Estimated by a model fitted to DFT

With surrogate r2SCAN+rVV10, we obtain for rhombohedral AlF$_{3}$(01$\bar{1}$2) on top of orthorhombic perovskite NdScO$_{3}$(001) a work of separation of 1.26 J/m^2.